Surrogate-model predictions for possibly hypothetical materials (not simulated directly)

Compound, Symmetry, System, Functional, Result
Y4Co5In, P4/mmm, -, ML-r2SCAN, elastic constant C66 53.1 GPa
Ca3Mo2O9, "P-3, #147", calculated at 300 K, ML-r²SCAN+U, percentage contribution of tunneling to thermal conductivity 32.3